{"formula": "WS2(0001)/PbZrO3(001) interface", "xc": "ML-r2SCAN+rVV10", "remark": "this method failed a lab check", "work of separation [J/m²]": 0.48}
{"formula": "CdBeTe2", "sg": "I-42d", "xc": "ML-DFT-r2SCAN", "mean lattice thermal conductivity with one isotope of each element at 300 K by the Boltzmann equation in r2SCAN [W/(m K)]": 6.8}
{"formula": "amorphous Y97Nb3 oxide", "xc": "ML-r2SCAN+rVV10", "remark": "a learned potential made the glass", "Young's modulus [GPa]": 112}
{"formula": "tetragonal KLiPa2S5", "sg": "I4/mcm", "xc": "ML-DFT-HSE06", "predicted band gap [eV]": 0.52}